# Surrogate-model predictions for known or invented materials (not first-principles results)

[ML-r²SCAN] Y3CuGeS7 [P63, #173]: maximum e33 over all directions = 1.82 C m⁻²
[ML-r2SCAN+U and HSE06] ZnRhTi(PO4)3 [R3c, #161]: maximum e33 over all directions = 0.20 C m⁻²
[ML-r²SCAN] Ga2SiS [I-42d, #122]: maximum e33 over all directions = 0.44 C m⁻²
[ML-r²SCAN] FrIO3 [R3c]: maximum e33 over all directions = 0.82 C m⁻²
[ML-r2SCAN+rVV10 and r2SCAN] K2S2 [P-62m]: maximum e33 over all directions = 0.06 C m⁻²
[ML-PBEsol+U] SrMnF4 [Cmc21]: maximum e33 over all directions = 0.57 C m⁻²
[ML-r²SCAN] lanthanum aluminum tantalum oxide La6Al11TaO28 [C2, #5]: maximum e33 over all directions = 0.86 C m⁻²
[ML-r2SCAN+U and PBEsol+U] barium iron manganese oxide BaFeMnO6 [P312, #149]: maximum e33 over all directions = 0.19 C m⁻²
[ML-r2SCAN+rVV10 and r2SCAN] magnesium mercury telluride MgHg2Te3 [Imm2, #44]: maximum e33 over all directions = 0.12 C m⁻²
[ML-r²SCAN] lithium manganese aluminum arsenide LiMnAlAs2 [Imm2, #44]: maximum e33 over all directions = 0.22 C m⁻²
[ML-r²SCAN] Ca3La2BiO6F3 [Fdd2, #43]: maximum e33 over all directions = 0.99 C m⁻²
[ML-r²SCAN] Mg2HfSi8O20 [I422, #97]: maximum e33 over all directions = 0.02 C m⁻²